Machine-learning estimates (not first-principles results).

We ran ML-r2SCAN+rVV10 on the chalcopyrite MgGeAs2 (110) surface and found that its ionization potential is 5.41 eV.
We ran ML-r²SCAN on the (100) surface of SrPtF6 [Fm-3m] and found that its ionization potential is 7.89 eV.